# Surrogate-model predictions for known or invented materials

formula; space group; case; method; remark; result
NaV2N3; P63/mcm; -; ML-DFT (r2SCAN); -; bulk modulus B 177 GPa
(111) Ti₅In₄Pt surface; P4/mmm; -; ML-DFT (PBEsol); -; γ_surf 1.5 J m-2
GeSe; Ama2; -; ML-DFT (r2SCAN); without LO-TO splitting; highest Γ-point phonon frequency 229 cm-1
Be3PPdI3Br5; P1; -; ML-r2SCAN+rVV10; -; electron band mass 6 m₀
BaIn2SnP4; I-42m; Ba on In's site; ML-hybrid DFT (HSE06); further charges may be stable; transition level ε(0/−1) measured from the VBM 0.2 eV
Mn6TaGe; P4/mmm; -; ML-DFT (PBEsol); -; resistivity ρ at 300 K 63 μΩ·cm
amorphous SiZrBWOxNy (Si:Zr:B:W = 60:18:14:8, O:N = 82:18); -; -; ML-r2SCAN with HSE06's shift; "a learned potential made the glass; this method failed a lab check"; predicted E_g (Tauc) 4.3 eV
Ba₃ZrZn₈Au₄; Cmcm; -; ML-DFT (r2SCAN); -; plasma energy ħω_p 2.8 eV